Ba$_{5}$FSi$_{3}$ [I4/mcm] | ML-DFT-r2SCAN | C$_{33}$ 54 GPa
barium gallate [I4$_{1}$] | ML-DFT-r2SCAN | electron Fröhlich parameter α$_{e}$ 2.53
V (110) [Im$\bar{3}$m] on HgCdTe$_{2}$ (100) [P$\bar{4}$m2] [zincblende (110)] | ML-r²SCAN+rVV10 | minimum distance across the interface d$_{min}$ 2.62 angstrom
Ga$_{2}$OsPd$_{5}$Ru$_{4}$Sc$_{3}$ [P3m1] | ML-DFT-r2SCAN | unscreened free-electron (Drude) plasma energy 3.36 eV
InSbSn [I$\bar{4}$m2] | ML-r²SCAN+rVV10 | interband contribution to ε$_{2}$ at 3 eV 11.9
MoO$_{6}$Zn$_{3}$ [Pa$\bar{3}$] | ML-DFT-r2SCAN | F$_{vib}$(600 K) -63 meV/atom
CuMgZn$_{5}$ [P4/mmm] | ML-DFT-r2SCAN | interband contribution to ε$_{2}$ at 1.25 eV 33.2
OSr$_{5}$Te$_{4}$ [I4] | ML-r²SCAN+rVV10 | m$_{h}$* (ab plane) 0.75 mₑ